Please note that all values here are machine-learned estimates of the indicated method's results, not actual calculations or measurements. Some random noise has been added.

ML-estimated r2SCAN+rVV10 impurity-modified work of separation for the Ir(111)/KCl(001) boundary decorated with hydrogen at a dose of 9.3e14 cm^-2 (remark: this method failed a lab check: a work of adhesion's change between two substrates): about 0.36 J/m2.
The ML-estimated r2SCAN+rVV10 result for the work of separation (relaxed, with the impurity staying on whichever surface gives the lower energy) of an overlayer of Co(0001) on Sr-terminated SrHfO₃(101) with 9.8 atoms of fluorine per square nanometre at the buried interface (remark: this method failed a lab check: a work of adhesion's change between two substrates) is about 1.4 J/m2.
The entry for the interface between TiAl(101) and Ta₂C(011̄2) containing chlorine at a coverage of 0.44 ML (remark: not checked against measurements) records the ML-estimated DFT (r2SCAN) relaxed work of separation (impurity left on the energetically preferred surface) as about 0.58 J/m2.
Result for a film of Ta(110) on TiB(101) with nitrogen impurities at 5.8e14 cm⁻² at the interface (remark: this method has passed no lab check, and failed one on pairs that react), ML-estimated r2SCAN+rVV10 level, work of separation: about 3.4 J/m2.
The ML-estimated DFT (r2SCAN) value of the work of separation for a layer of Co(0001) on a substrate of Y₂SiO₅(001) with 4.1 atoms/nm² of boron sandwiched between them (remark: not checked against measurements) is 1.40 J/m2.
Property: relaxed separation work; system: a film of Mo(110) on CaO(110) with hydrogen at a coverage of 0.44 ML at the interface (remark: not checked against measurements); ML-estimated DFT (r2SCAN) value: 1.1 J/m2.
Method: ML-estimated DFT (r2SCAN); property: relaxed work of separation (impurity left on the energetically preferred surface); structure: the interface between Mo(110) and Sr-terminated SrHfO₃(101) containing sulfur at 0.89 monolayer coverage (remark: not checked against measurements); value: about 0.5 J/m2.
The ML-estimated DFT (r2SCAN) result for the relaxed work of separation (cost per unit area of detaching the film, with the impurity on the more favourable face) of Al-terminated Ti₂AlC(0001) coated with Ag(111), with carbon impurities at 9.3e14 cm⁻² at the boundary (remark: not checked against measurements) is 0.9 J/m2.
For Rh(111) on β-gallia-type Ga₂O₃(100) with 5.7 boron atoms per square nanometre trapped beneath the film (remark: not checked against measurements), we find the ML-estimated DFT (r2SCAN) work of separation to be 1.0 J/m2.
